- amorphous HfCaOxNy (Hf:Ca = 69:31, O:N = 92:8): ML-r²SCAN with HSE06's shift (remark: a learned potential made the glass; this method failed a lab check) estimated optical gap E_opt from Tauc extrapolation 4.52 eV
- TiNi2Ga on H-terminated diamond(001): ML-DFT (r2SCAN) interfacial energy γ 1.80 J/m2
- amorphous Hf0.39Zr0.39Lu0.22O1.89: ML-r²SCAN+rVV10 (remark: a learned potential made the glass) material density 7.87 g/cm3
- C7H7AgO3S (P21/c): ML-hybrid DFT (HSE06) estimated bandgap 4.07 eV
- 4H-SiC covered by a-Y0.5Zr0.5O1.5N0.17: ML-r²SCAN with hybrid band edges (remark: a learned potential made the glass; this method failed a lab check) conduction-band offset ΔEc (insulator minus the semiconductor) 0.10 eV
- CaPdZn (P-6m2): ML-DFT (r2SCAN) room-temperature resistivity 8.6 uOhm cm
- amorphous BMgSiHfOxNy (B:Mg:Si:Hf = 44:34:16:6, O:N = 64:36): ML-r²SCAN+rVV10 (remark: a learned potential made the glass) material density 3.10 g/cm3
- Cu16MgZn7Si8S32 (Cm): ML-hybrid DFT (HSE06) electronic dielectric constant 5.99